Predictions of a model fitted to DFT for known or invented materials (not simulated directly):

CaV2Bi3Pt10Au8 (Imma) / ML-r2SCAN / elastic shear modulus 37 GPa
tetragonal YAgIn$_{2}$ (I4/mmm) / ML-r2SCAN / elastic shear modulus 35 GPa
trigonal Ba$_{6}$Sr$_{3}$Y$_{2}$O$_{12}$ (P$\bar{3}$m1) / ML-r2SCAN+rVV10 / elastic shear modulus 49 GPa
triclinic Hf$_{2}$TaNbGa$_{4}$N$_{10}$ (P$\bar{1}$) / ML-r2SCAN / elastic shear modulus 102 GPa